Estimates, from a fitted model

For each compound: ML-estimated bulk modulus B [GPa]; ML-estimated formation enthalpy [eV/at.]; ML-estimated Debye characteristic temperature [K]; ML-estimated linear thermal expansion coefficient [×10⁻⁶ K⁻¹]; ML-estimated melting point [K]
Ca0.9306Sr0.0594O 112, -3.3, 620, 13, 2800
BaFe5O7 128, -1.9, 420, 10, 1700
Ca1.01Sn1.01Fe0.01Si0.245Pb0.735O5 120, -2.2, 390, 9, 1600
VMo2AsO8 (P4_2/mnm) 109, -2.0, 470, 10, 1200
GaPdBi4 (I-4) 57, -0.17, 140, 17, 610
Ca2CS4 39.7, -1.4, 290, 14, 1200
Mn2N6 (P2_1/c) 42.3, 0.34, 370, 25, 740
GdNi0.3BiPt0.7 98, -1.0, 220, 11, 1600
LiSbO0.06S1.94 29.8, -0.77, 240, 21, 880
Li0.08Co0.92O (Fm-3m) 175, -1.3, 510, 13, 1800
TaTe0.8343S0.0927 60, -0.41, 190, 12, 1700
HoMnB 93, -0.40, 340, 9, 1600
Ho2Ge4C10N9 37.9, -0.04, 300, 5.9, 960
Ca2.99Mg0.01Fe1.94Al0.06Si3O12 156, -3.0, 730, 6.7, 1800
Au2O 79, -0.01, 99, 2.4, 1100
LaSeBr 44.7, -2.3, 200, 17, 1500
Mn2GeSe6 (C2/m) 40.6, -0.51, 220, 14, 1000
CoH2SeO5 (C2/c) 47.2, -1.0, 360, 17, 780
PbSb2O4 28.2, -1.4, 200, 14, 970
SrFe2Sb2 (I4/mmm) 53, -0.42, 210, 17, 1400
BaAl2S4 37.6, -1.8, 290, 12, 1600
Hf3As2 137, -1.0, 260, 9, 2400
Mo0.2O0.8 19.3, -1.3, 240, 30, 440
Ho12Ta 44.0, -0.05, 170, 11, 1500